# Neural-network predictions for materials that may not exist (not simulated directly)

formula, functional, interface energy [J/m²]
TiRe/InGaP2(110) interface, ML-r2SCAN, 0.09
Hf3Si2/6H-SiC(000-1) interface, ML-r2SCAN, 1.84
Zr2Rh on F-terminated diamond(111), ML-r2SCAN, -4.36
VSi2/AlGaN2(000-1) interface, ML-r2SCAN, 1.78
ErGa2/AlGaN2(10-10) interface, ML-r2SCAN, 0.86
Pt2Si/AlSb(001) interface, ML-r2SCAN, 0.10
Ti4P3 on ZnTe(001), ML-r2SCAN, 0.90
ZrPd3/SiGe(110) interface, ML-r2SCAN, 0.79